Estimates, from a fitted model

compound | ML-estimated work function [eV]
SrCo₀.₀₆Ni₁.₉₄As₂, 3.14
Ba0.79Sr0.21TiSe3, 4.40
niobium tetrafluoride, 5.37
Bi₀.₄₉Sb₁.₅₁Te₄Pb, 5.10
Pb5Se6 (P-31c), 4.80
As₀.₂Ba₀.₈ (R3̄m, No. 166), 2.37
NiC₂ (Fm3̄m, No. 225), 5.08
La₀.₃Ba₀.₇B₆, 2.67
Na₂MnCr₄S₈, 4.73
V₃P, 4.04
CsCuTe, 3.21
calcium tetraboride, 3.02